Compound, Symmetry, Method, Result
lanthanum calcium gallium sulfide La3CaGaS7, P6_3, ML-r2SCAN and HSE06, largest shear piezoelectric strain coefficient 47 pC/N
Rh2GeSe2, P6_3/mmc, ML-r2SCAN+rVV10, imaginary part of the interband dielectric function at 0.5 eV 43.4
Ca2CoOsSi2, P-4m2, ML-r2SCAN, R(633 nm) 48.6 %
cesium potassium yttrium chloride CsK2YCl6, R3, ML-r2SCAN+rVV10 shifted to the HSE06 gap, static electronic birefringence 0.0036
Pb4HgN2H4Cl2, C2/m, ML-r2SCAN+rVV10 and r2SCAN, hole polaron binding energy 61 meV
Zn7In7Ni14MoRh8, P-6m2, ML-r2SCAN, mean atomic volume 13.8 Å^3/atom
RbLiTiF6, P21/c, ML-r2SCAN, predicted direct band gap 5.44 eV
Cu6Pt3PbO2F15, R-3m, ML-r2SCAN, bulk modulus 79 GPa